Approximate values from a learned model for known or invented materials (not calculations).

amorphous Sc39Al31S19Ti11 oxide / an ML model of a learned potential / mass density: 3.33 g/cc